HfTi2Al3 (Cm) by ML-r²SCAN → unscreened plasma energy of free electrons 2.71 eV
FePYb (P-6m2, no. 187) by ML-r²SCAN → unscreened plasma energy of free electrons 2.08 eV
H₂Li₂Pd (I4/mmm, no. 139) by ML-r²SCAN → unscreened plasma energy of free electrons 3.38 eV
BaFeMg₂NiSr₃ (Imm2, no. 44) by ML-r²SCAN → unscreened plasma energy of free electrons 2.16 eV
Ba₂Ge₃Pd₄Sn (P-4m2, no. 115) by ML-r²SCAN → unscreened plasma energy of free electrons 4.37 eV
CaNiSn₄ (Pmma, no. 51) by ML-r²SCAN → unscreened plasma energy of free electrons 4.45 eV
Pd₃SrZn (Imma, no. 74) by ML-r²SCAN → unscreened plasma energy of free electrons 3.88 eV
Ga₂NiRu₃ (R-3m, no. 166) by ML-r²SCAN → unscreened plasma energy of free electrons 4.36 eV